Estimated by a model fitted to DFT

Q: What does surrogate hybrid DFT (HSE06) give for the H-Te pair (H(i)–Te(O)) in m-HfO2?
A: The binding energy (positive if they attract) (Fermi level at the host's own trapped hole's level) is -1.62 eV.

Q: What does surrogate hybrid DFT (HSE06) give for the Ti-Sr pair (Ti(W)–Sr(W)) in 2H-WSe2 (remark: shallow levels aren't counted)?
A: The transition level below conduction band (+1/0) is 1.42 eV.